# Approximate values from a learned model for possibly hypothetical materials

YOsPO (P4/nmm)
functional: ML-r²SCAN
remark: without LO-TO splitting
highest Γ-point phonon frequency: 560 cm^-1

cubic KLi<sub>2</sub>Sb (Fm-3m, cubic)
functional: ML-r²SCAN
remark: without LO-TO splitting
highest Γ-point phonon frequency: 311 cm^-1

NaSr7Rh2Ti3Nb3O24 (R3m)
functional: ML-PBEsol+U
remark: without LO-TO splitting
highest Γ-point phonon frequency: 862 cm^-1

tetragonal HfN<sub>4</sub>Sr<sub>2</sub>Zr (P4mm, tetragonal)
functional: ML-r²SCAN
remark: without LO-TO splitting
highest Γ-point phonon frequency: 767 cm^-1

orthorhombic Be<sub>2</sub>CN<sub>2</sub>O (Pmn2<sub>1</sub>, orthorhombic)
functional: ML-r²SCAN
remark: without LO-TO splitting
highest Γ-point phonon frequency: 1741 cm^-1

monoclinic BaGeSe<sub>2</sub> (C2, monoclinic)
functional: ML-r2SCAN+rVV10
remark: without LO-TO splitting
highest Γ-point phonon frequency: 249 cm^-1

cubic MnNi<sub>2</sub>Si (Fm-3m, cubic)
functional: ML-r²SCAN
remark: without LO-TO splitting
highest Γ-point phonon frequency: 307 cm^-1

rhombohedral Cl<sub>9</sub>NbTa<sub>2</sub> (R3, rhombohedral)
functional: ML-r2SCAN+rVV10
remark: without LO-TO splitting
highest Γ-point phonon frequency: 380 cm^-1

rhombohedral CdO<sub>9</sub>Sr<sub>2</sub>Ta<sub>2</sub>Zn (R-3, rhombohedral)
functional: ML-r²SCAN
remark: without LO-TO splitting
highest Γ-point phonon frequency: 830 cm^-1

Li2YScTe4 (P2/m)
functional: ML-r²SCAN
remark: without LO-TO splitting
highest Γ-point phonon frequency: 260 cm^-1

tetragonal O<sub>12</sub>Sr<sub>4</sub>TiZr<sub>3</sub> (P4/mmm, tetragonal)
functional: ML-HSE
remark: without LO-TO splitting
highest Γ-point phonon frequency: 849 cm^-1

AgHfGeO5 (C2/c)
functional: ML-r²SCAN
remark: without LO-TO splitting
highest Γ-point phonon frequency: 862 cm^-1

trigonal Ni<sub>4</sub>Sr<sub>3</sub> (P-3m1, trigonal)
functional: ML-r²SCAN
remark: without LO-TO splitting
highest Γ-point phonon frequency: 260 cm^-1

BaNd2PdS5 (P4/mbm)
functional: ML-r²SCAN
remark: without LO-TO splitting
highest Γ-point phonon frequency: 389 cm^-1

orthorhombic BaMnO<sub>2</sub> (Pna2<sub>1</sub>, orthorhombic)
functional: ML-HSE
remark: without LO-TO splitting
highest Γ-point phonon frequency: 587 cm^-1

rhombohedral BeMn<sub>3</sub>S<sub>4</sub> (R3m, rhombohedral)
functional: ML-B3LYP
remark: without LO-TO splitting
highest Γ-point phonon frequency: 522 cm^-1